Surrogate-model predictions for possibly hypothetical materials (not first-principles results):

According to ML-r2SCAN+rVV10, the neutral gallium vacancy in Cs1 Ga1 Se3 (space group P21/c) (Ga-rich regime) has a formation energy E_f of 2.92 eV.
According to ML-r2SCAN+D3, glassy Si87As4Sb9 (at.%) (remark: a learned potential made the glass) has a formation energy of -0.35 eV per atom.
According to ML-r2SCAN+U, F4 Li2 Sr1 (space group Imma) has a conduction-band effective mass of 0.62 m₀.
According to ML-HSE06 with spin-orbit coupling where it matters, averaged at 300 K, over all directions, Be21 C6 N4 P2 (space group P-4m2) (carriers: holes) has an avg. mh* at the HSE06 level of 0.49 m₀.
At the ML-r2SCAN+U level, Bi4 Fe1 Ga3 O12 (space group P-1) (remark: without LO-TO splitting) shows a highest optical phonon frequency at Γ of 672 cm⁻¹.
At the ML-r2SCAN with HSE06's shift level, glassy Si0.81Zn0.19ON0.54 (remark: a learned potential made the glass; this method failed a lab check) shows a predicted E_Tauc of 4.57 eV.
At the ML-r2SCAN meta-GGA level, Ag3 Os1 Sc2 (space group P-3m1) shows a compression modulus of 116 GPa.
According to ML-RPBE, the (001) facet of Cr1 Mn5 V4 (space group P4/mmm) has an adsorption energy of HCOO calculated with the RPBE functional of -2.51 eV.
At the ML-HSE06+D3 level, ordered Ba0.25Ca0.75O (space group Fm-3m) shows a predicted E_gap of 4.23 eV.
At the ML-r2SCAN+rVV10 with HSE06 band edges level, nitrogen replacing sulfur in B2 Na2 S7 (space group Cc) (optimal growth conditions for forming the defect) (remark: further charges may be stable) shows a defect formation energy with EF halfway between the VBM and CBM of 2.34 eV.
At the ML-r2SCAN meta-GGA level, an IrSn/AlN (10-10) stack shows an interfacial energy per unit area (γ_int) of 2.27 J/m².
According to ML-DD-RSH-CAM, Ti vacancy in Tl3TiOF5 (space group P1) (remark: further charges may be stable) has a (0/1-) acceptor level above the valence band of 2.05 eV.
At the ML-r2SCAN+rVV10 level, the (111) facet of As2 Ru4 Sn1 Zn1 (space group P4/mmm) shows an E_vac − EF of 4.65 eV.
At the ML-r2SCAN meta-GGA level, Co2 Pt7 V2 (space group P-1) shows a predicted E_gap of 0.00 eV.
According to ML-HSE06 hybrid DFT, the copper vacancy in Ba2 Cu4 Se13 (space group P21/c) (remark: further charges may be stable) has a (0/1-) acceptor level above the valence band of 0.16 eV.
According to ML-r2SCAN meta-GGA, Ga1 O6 Pd3 (space group P1) has a free-carrier plasma frequency of 0.56 eV.